Properties predicted by machine learning for known or invented materials (not simulated directly):

compound, space group, case, method, remark, result
"ZnSe/MgSSe (Se fraction 0.0625) heterostructure, coherently strained to (110)-oriented Cd₀.₃₁₂₅Mg₀.₆₈₇₅S", -, -, ML-HSE06 + SOC, this method failed a lab check, electron barrier from the first layer into the second 0.61 eV
CuBO2, I-42d, interstitial H, ML-DD-RSH-CAM, further charges may be stable, transition level above valence band (0/-1) 3.59 eV
MgZn₄InAlO₈ (111), P2/m, -, ML-r2SCAN, -, surface energy 1.12 J/m²
BP(001) with a Ni₂Si overlayer, -, -, ML-r2SCAN, -, interface energy 1.50 J/m²
Ca₄SmO(ScO₃)₃, Cm, -, ML-r2SCAN, -, static dielectric constant 20.7
AgTi₃S₆ (101̄0), P3̄1m, -, ML-RPBE, -, adsorption energy of H by RPBE 0.00 eV
ScTi in contact with amorphous ZrO₂, -, -, ML-r2SCAN, a learned potential made the glass, unrelaxed work of separation 4.91 J/m²
Mo₂CuB₂, P4/mbm, "V_Cu (q = 0) defect, Cu-rich", ML-r2SCAN, -, formation energy 1.00 eV
amorphous Sb8S92, -, -, ML-HSE06, a learned potential made the glass, predicted gap without tail states 2.78 eV
TlPbPS₄, Pnma, -, ML-r2SCAN+rVV10, -, mean electron effective mass 0.62 electron masses
NbRh₆Zn₅, Cmmm, -, ML-r2SCAN, -, resistivity at 300 K 12.6 μΩ cm
GdPtSbO₆ (0001), P312, -, ML-r2SCAN, -, ionization potential 4.63 eV
"CaHfO₃/BaSnO₃ heterostructure, coherently strained to (001)-oriented SrSn₀.₂₅Ti₀.₇₅O₃", -, -, an ML model of a dielectric-dependent hybrid + SOC, this method failed a lab check, hole barrier from the first layer into the second 0.34 eV
AlN(0001) with a BaSi₆ overlayer, -, -, ML-r2SCAN with HSE06 band edges, this method failed a lab check, electron barrier 1.74 eV
Dy₃Be₃₉Ir₂Rh₂, R3m, -, ML-r2SCAN, -, bulk modulus 132 GPa
BaSrTi₂O₆(100) [perovskite (110)] covered by WSi₂(001), -, -, ML-r2SCAN+rVV10 with HSE06 band edges, this method failed a lab check, electron barrier 0.10 eV